Formula; Space group; Case; Functional; Remark; Result
Hf2Ge3; Immm; -; ML-r2SCAN; -; formation enthalpy -0.49 eV atom⁻¹
strontium in contact with gallium antimonide (110); -; -; ML-r2SCAN; -; interfacial energy σ -2.56 J/m2
crystalline CrSrN2 on amorphous ZrO2; -; -; ML-r2SCAN; "a learned potential made the glass; this method failed a lab check"; Φm,eff 3.71 eV
Sn5Cu2Ge5Te12; Pm-3m; -; ML-r²SCAN+rVV10; -; ħω_p 2.15 eV
face-centered cubic elemental silver; -; Ga in dilute solid solution; ML-r2SCAN; -; heat of solution with respect to the pure elemental solute -0.03 eV
silicon (110) [Fd-3m] with a lanthanum nitride (100) [Fm-3m] overlayer, fit 2; -; -; ML-r²SCAN+rVV10 with HSE06 band edges; -; valence-band offset (LaN minus Si) -0.42 eV
MnTh2MoO8; I-4m2; -; ML-r²SCAN+U; -; formation enthalpy -3.10 eV atom⁻¹
Ta5Cl2O10F3; I2_12_12_1; -; ML-r2SCAN; -; electron effective mass 1.28 m0
SrLaPd10; Pmmm; -; ML-r2SCAN; -; shear elastic modulus 46.8 GPa
film of zinc sulfide (10-10) [P6_3mc] [4H polytype] on InGaAs2 (001) [P-4m2] [zincblende (100)]; -; -; ML-r²SCAN+rVV10; this method failed a lab check; W_sep 0.66 J/m2
Be in Al at 500 K; -; -; ML-r2SCAN; -; ΔG_seg (bulk → GB) -0.38 eV
junction between In0.875Al0.125P and Si0.90625Sn0.09375, (110) orientation, at the in-plane lattice constant of GaAs; -; -; ML-HSE06 + spin-orbit coupling; this method failed a lab check; valence-band offset (In0.875Al0.125P minus Si0.90625Sn0.09375) -0.39 eV